Machine-learning estimates (not first-principles results).

Sc6Co2Fe (Immm) / ML-DFT (r2SCAN) / spin-orbit-corrected cohesive energy E_coh: 4.34 eV/atom
Y4MgPt (F-43m) / ML-DFT (r2SCAN) / spin-orbit-corrected cohesive energy E_coh: 4.44 eV/atom
Al3B2Ir6N (P4/mmm) / ML-DFT (r2SCAN) / spin-orbit-corrected cohesive energy E_coh: 6.13 eV/atom
Li3In2RhO6 (C2/m) / ML-DFT (r2SCAN) / spin-orbit-corrected cohesive energy E_coh: 4.37 eV/atom
ZnIn2SnP4 (Cm) / ML-r²SCAN+rVV10 / spin-orbit-corrected cohesive energy E_coh: 3.29 eV/atom
HfBa3S2P2 (P3m1) / ML-DFT (r2SCAN) / spin-orbit-corrected cohesive energy E_coh: 4.89 eV/atom
Pd2P3O10 (P21/m) / ML-DFT (r2SCAN) / spin-orbit-corrected cohesive energy E_coh: 4.87 eV/atom
HfTaIr4 (Immm) / ML-DFT (r2SCAN) / spin-orbit-corrected cohesive energy E_coh: 7.27 eV/atom
Cu3Si2Bi3 (P1) / ML-r²SCAN+rVV10 / spin-orbit-corrected cohesive energy E_coh: 3.33 eV/atom
Sr8IrPt2 (C2/m) / ML-DFT (r2SCAN) / spin-orbit-corrected cohesive energy E_coh: 3.26 eV/atom
Y3Mg3Hf2Au (P4/mmm) / ML-DFT (r2SCAN) / spin-orbit-corrected cohesive energy E_coh: 3.82 eV/atom
MnIr2Zn4 (R-3m) / ML-DFT (r2SCAN) / spin-orbit-corrected cohesive energy E_coh: 3.41 eV/atom
Sc3Pd4Sn4 (Immm) / ML-DFT (r2SCAN) / spin-orbit-corrected cohesive energy E_coh: 4.40 eV/atom
Ca2Rh4SbP3 (P-4m2) / ML-DFT (r2SCAN) / spin-orbit-corrected cohesive energy E_coh: 4.70 eV/atom
RuNi2Cu8 (C2/m) / ML-DFT (r2SCAN) / spin-orbit-corrected cohesive energy E_coh: 4.14 eV/atom
Lu2Pt4SbSi3 (P-4m2) / ML-DFT (r2SCAN) / spin-orbit-corrected cohesive energy E_coh: 5.50 eV/atom